Ga2Sr6As2Se5 (P6_3/mmc, No. 194)
functional: ML-r2SCAN
electronic contribution to the dielectric constant from r2SCAN: 6.66

Ge2SiO6 (11-1) (C2/c, No. 15), from the bulk band edges
functional: ML-r2SCAN+U
E_vac − E_VBM: 8.85 eV

Tl2TcI2Br4 (C2/m), neutral Br vacancy, Br-rich
functional: ML-r2SCAN+rVV10
E_f: 1.97 eV

ThNi2As2 (P4/nmm), (001) surface
functional: an ML model of the study of adsorption in HSE06+D4 (starting from r2SCAN's structures)
E_ads of H2O (HSE06+D4): -0.84 eV

MnNiO3 (R-3)
functional: ML-HSE06
estimated bandgap: 3.15 eV

Pnma GdAlO3(110) with a P4_2/mnm MgF2(100) overlayer
functional: ML-r2SCAN+rVV10
remark: this method failed a lab check
interfacial work of separation: 1.71 J m⁻²

Sn3Ir3Ge4 (Im-3m, No. 229)
functional: ML-r2SCAN
shear modulus G: 84 GPa

Ba3Li14Si8Hg7O29 (13-1) (C2/m, No. 12)
functional: ML-r2SCAN+rVV10
E_vac − E_VBM: 5.14 eV

Al3BiSe3 (R-3m, No. 166)
functional: ML-HSE06
estimated bandgap: 1.35 eV

Cd2Sn2As3P (C2)
functional: ML-r2SCAN+rVV10
m_h*: 0.35 m_0

SnNiY (100) (Pnma, No. 62)
functional: ML-r2SCAN
vacuum work function: 2.56 eV

Cr2AlYO6 (R3, No. 146)
functional: ML-r2SCAN+U
bulk elastic modulus: 206 GPa

Ta0.63Ti0.32Sc0.05O2.29 glass
functional: ML-r2SCAN with HSE06's shift
remark: a learned potential made the glass; this method failed a lab check
estimated optical gap E_opt from Tauc extrapolation: 4.34 eV

Ag2La2Te3S (C2), S vacancy
functional: ML-r2SCAN+rVV10 with HSE06 band edges
remark: further charges may be stable
(0/-1) CTL above the VBM: 1.34 eV

LiZnSCl (R3m)
functional: ML-HSE06
estimated bandgap: 4.03 eV

silicon-carbon-hydrogen glass (18 at.% Si, 48 at.% C and 34 at.% H, 2.285 g/cc)
functional: ML-r2SCAN+rVV10
remark: a learned potential made the glass
formation energy: 0.19 eV/atom